Q: What does ML-HSE06 give for NaNpO6Sr2 (space group C2/m)?
A: The estimated band-gap energy (incl. SOC) is 2.80 eV.